A fitted model's guesses for real and hypothetical materials (not first-principles results):

Calculations on Dy on Sc's site in ZnSc2O4 in Fd-3m (in the growth that favours it most) with ML-r2SCAN with HSE06 band edges (remark: further charges may be stable) yield a formation energy with Fermi level in mid gap of 0.82 eV.